Estimates from a network trained on simulations for known or invented materials:

We ran ML-r2SCAN+U shifted to the HSE06 gap on Zn4Cd3HgF16 (space group C2/c) and found that its index of refraction at 589 nm is 1.59.